Machine-learning estimates for real and hypothetical materials

Q: What does ML-r2SCAN shifted to the HSE06 gap give for Pb4Hf3TiO12 (space group P1, No. 1)?
A: The ideal PCE at 0.5 μm absorber thickness (direct transitions only) is 0.0 %.

Task: estimate the ML-r2SCAN shifted to the HSE06 gap result for Ca2Ta7RhO21 (space group C2).
Answer: ideal PCE at 0.5 μm absorber thickness (direct transitions only) 0.4 %

Q: What does ML-r2SCAN+rVV10 shifted to the HSE06 gap give for Cs4O3 (space group P2_1/c, No. 14)?
A: The ideal PCE at 0.5 μm absorber thickness (direct transitions only) is 2.2 %.

Task: estimate the ML-r2SCAN shifted to the HSE06 gap result for Ca3PbTi4O12 (space group Pm, No. 6).
Answer: ideal PCE at 0.5 μm absorber thickness (direct transitions only) 0.9 %

Task: estimate the ML-r2SCAN+U shifted to the HSE06 gap result for Ag5CrBr8 (space group Cmmm, No. 65).
Answer: ideal PCE at 0.5 μm absorber thickness (direct transitions only) 14.5 %

Task: estimate the ML-r2SCAN shifted to the HSE06 gap result for NaHgTaO4 (space group Cmcm).
Answer: ideal PCE at 0.5 μm absorber thickness (direct transitions only) 0.0 %

Task: estimate the ML-r2SCAN+rVV10 shifted to the HSE06 gap result for CaSrMgAs2 (space group Cmc2_1, No. 36).
Answer: ideal PCE at 0.5 μm absorber thickness (direct transitions only) 16.9 %

Q: What does ML-r2SCAN+rVV10 shifted to the HSE06 gap give for KPbPaO4 (space group Imma, No. 74)?
A: The ideal PCE at 0.5 μm absorber thickness (direct transitions only) is 0.0 %.

Q: What does ML-r2SCAN+rVV10 shifted to the HSE06 gap give for Cs2CuSb (space group Cmcm, No. 63)?
A: The ideal PCE at 0.5 μm absorber thickness (direct transitions only) is 21.0 %.

Task: estimate the ML-r2SCAN+rVV10 shifted to the HSE06 gap result for C20H13FN2S (space group P-1, No. 2).
Answer: ideal PCE at 0.5 μm absorber thickness (direct transitions only) 4.5 %

Q: What does ML-r2SCAN shifted to the HSE06 gap give for Rb2BrCoF8 (space group Immm, No. 71)?
A: The ideal PCE at 0.5 μm absorber thickness (direct transitions only) is 0.4 %.

Task: estimate the ML-r2SCAN+rVV10 shifted to the HSE06 gap result for CaPu2HgCl12 (space group Imm2, No. 44).
Answer: ideal PCE at 0.5 μm absorber thickness (direct transitions only) 9.2 %